# Approximate values from a learned model for real and hypothetical materials

ML-r2SCAN run on LiRb2CrF6 (P-3m1), (10-11) surface finished: ionisation energy = 4.47 eV
ML-r2SCAN run on Rh6Al5Mo (Cmmm) finished: bulk modulus = 222 GPa
ML-r2SCAN run on Ag4Ca3Ge4 (Immm, no. 71) finished: bulk modulus = 68 GPa
ML-r2SCAN run on a-SiO2/a-HfO2 interface with La–P oxide interlayer (cation ratio 75:25) (remark: a learned potential made the glass; this method failed a lab check; the HfO2 is largely crystalline) finished: threshold voltage shift ΔV_th = -0.558 V
ML-HSE06 run on Li3BO3 (P21/c), Be on B's site (remark: further charges may be stable) finished: (0/-1) charge transition level above the VBM = 1.48 eV
ML-r²SCAN+rVV10 run on Zn8Si4SeS7 (P21) finished: average electron effective mass = 0.42 m0
ML-r2SCAN run on F in Au at 650 K finished: ΔG_seg (bulk → GB) = -0.45 eV
ML-r²SCAN+rVV10 run on YBiOSe2 (P4/nmm) finished: average electron effective mass = 0.168 m0